Estimates from a network trained on simulations for possibly hypothetical materials

ML-r2SCAN predicts that the (001) surface of OIrIn4 in Pmma has a work function of 4.32 eV. ML-PBEsol predicts that the 2H Cu₃Al martensite(1 0 0) surface has a work function of 4.95 eV. ML-r2SCAN predicts that the (001) surface of CaPrSi2 in Pmmn has a work function of 2.15 eV. ML-r2SCAN gives the (001) surface of Rh4Pd5Ge4 in I4/m a work function of 4.65 eV. ML-r2SCAN gives the V₃W₄Si(01-12) surface in R-3m a work function of 4.24 eV. ML-r2SCAN predicts that the (111) surface of NaBi2 in Fd-3m has a work function of 3.21 eV. ML-LDA gives the Gd₃SnN(3 1 0) surface in Pm-3m a work function of 3.15 eV. ML-r²SCAN+rVV10 predicts that the (10-10) surface of Ba6PdTe3 in P-3m1 has a work function of 2.49 eV.